## KPuTlSb2Se4 [P1]
ML-r²SCAN+rVV10 results
valence band DOS mass: 2.21 m_0